ML-r²SCAN+rVV10 gives monolayer TiS3 on As(0001) an ideal work of separation (unrelaxed) of 0.32 J m-2. ML-r²SCAN+rVV10 gives a Cd (101̄0) contact to 1L-SnS an ideal work of separation (unrelaxed) of 0.52 J m-2. ML-r²SCAN+rVV10 predicts that monolayer InSe on TaN(100) has an ideal work of separation (unrelaxed) of 2.59 J m-2. ML-r²SCAN+rVV10 gives a CoSi₂ (111) contact to 1L-phosphorene an ideal work of separation (unrelaxed) of 1.28 J m-2.